Estimates, from a fitted model

# ML-estimated band gap [electron volts]; ML-estimated bulk modulus B [gigapascals]
tetragonal Lu₀.₂₁Nd₀.₇₉VO₄ (space group I4₁/amd) 3.6 120
I₁.₉Br₀.₁O₅ 3.1 30.6
BrRb₀.₀₅Tl₀.₉₅ 2.8 20.2
Ta₂PtS₆ 0.74 54
KEuCl₂.₀₄Br₀.₉₆ 3.0 23.3
Ba2SiSe4 3.0 32.3
Sr₂Ni₀.₁₂Zn₀.₈₈TeO₆ 4.1 141
Pb0.19Ba0.81Se 2.1 40.5
PSI₂F₆ 3.2 9.2
orthorhombic Cs₀.₄K₁.₆AuCl₄ (space group Pnma) 1.8 13.1
Fe0.17Ti0.2Zr0.8Se2 0.27 55
F₀.₀₅Na₀.₉₅Al₃Si₅ 0.72 73
Sr9SiLu2S11Se3 3.1 51
TlMnO4 1.7 86
LaOY₀.₀₅Bi₀.₉₅S₂ 1.0 65
monoclinic TeGeH₃I₃ (space group P2₁/c) 2.0 11.4
Sr₃Ho₂O₅I₂ 4.6 58
RbHfAl₀.₁₅AgTe₂.₈₅ 0.8 26.8
PrNdO₃ 4.6 138
SiAgInS₄ 2.9 39.6
AgVSe₂O₇ 2.4 41.3
MgAl₂Si₂Se₈ 3.0 36.6
BiKSe₄ 1.3 20.9
Cd₀.₇₅Hg₂.₂₅SiO₅ 2.9 90